Sc₄MgPdGa₂ (space group R3̄m, #166) | ML-r2SCAN | reflectivity at 550 nm 51.1 %
La2MgAl5Au4 (space group C2/c) | ML-r2SCAN | average speed of sound 2.45 km/s
Ca₄Nb₂O₉ (space group P6₃/m, #176), substitutional F on the O site (FO), growth conditions most conducive to defect formation | ML-r²SCAN with HSE06 band edges (remark: further charges may be stable) | E_f(q = +1, E_F = E_VBM) -3.09 eV
SnP₃O₉ (space group R32, #155), at a temperature of 300 K | ML-r2SCAN | lattice thermal diffusivity 0.51 mm²/s